Machine-learning estimates, not calculations

| compound | case | method | remark | +5/+3 ionization level above the VBM [eV] |
|---|---|---|---|---|
| baddeleyite-type HfO2 | aluminum atom occupying a hafnium site paired with a Te_O substitution | estimated HSE06 | shallow levels aren't counted | 1.12 |